TaN (110)/monolayer WSe2 contact; ML-r2SCAN+rVV10 with HSE06 band edges (remark: this method failed a lab check); electron barrier: 0.5 eV
CoAl/diamond (111) interface; ML-r²SCAN; interface energy: 3.5 J/m²
InGaAs2 (100) [zincblende (110)] deposited on SrAl4O7 (100); ML-r2SCAN+rVV10 with HSE06 band edges; valence offset (film less substrate): 2.7 eV
Hg0.25Cd0.6875Mg0.0625Te/AlxGa1−xSb (x = 0.6875) heterojunction grown on In0.375Al0.625Sb(001); ML-HSE06 + SOC (remark: this method failed a lab check); hole barrier from the first layer into the second: -0.3 eV